Calculated results with some random noise added

| formula | space group | case | method | remark | result |
|---|---|---|---|---|---|
| 4H-SiC | P63mc | substitutional B on the C site with the Al-on-Si substitution as its nearest neighbour | approximate HSE06 | - | binding energy at E_F = the valence band's top 1.22 eV |
| monoclinic HfO2 | - | Sc substituting for Hf directly beside the O monovacancy | approximate HSE06 | - | binding energy in the neutral charge state 4.15 eV |
| α-Al2O3 | - | C_O-Zn_Al pair | approximate HSE06 | C_O–Zn_Al(+3) has rearranged away from the named sites | +3/+2 charge-state transition energy above the VBM 2.37 eV |
| zinc-blende GaAs | - | Ti_Ga–V_Ga pair, q = -2 | approximate r2SCAN | - | activation energy for migration (in all three dimensions) 1.51 eV |
| Ge | Fd-3m | migration of interstitial Zn, diamond-cubic, charge +2 | approximate r2SCAN | - | activation energy for migration (in all three dimensions) 0.17 eV |
| monoclinic ZrO2 | - | Al at a site normally held by Zr next to the Ge_Zr substitutional defect | approximate HSE06 | - | complex binding energy, Al_Zr(-1) + Ge_Zr(0) → Al_Zr–Ge_Zr(-1) 0.11 eV |
| In2O3 | - | mobile interstitial Co carrying total charge +3, bixbyite | approximate HSE06 | At the highest saddle the closed shell isn't the lowest electronic state; If the spin changes on the way, to 2 unpaired electrons, the barrier in r2SCAN in the smaller cell could be as low as 1.27 eV; If the spin changes on the way, to 4 unpaired electrons, the barrier in r2SCAN could be as low as 1.04 eV; If the spin changes on the way, to 4 unpaired electrons, the barrier in HSE06 could be as low as 0.83 eV | migration energy (in all three dimensions) 1.45 eV |
| wurtzite GaN | - | single B atom replacing Ga adjacent to the V_Ga defect | approximate HSE06 | B_Ga–v_Ga can rearrange into a lower defect | 0/-1 level below the conduction band minimum 1.63 eV |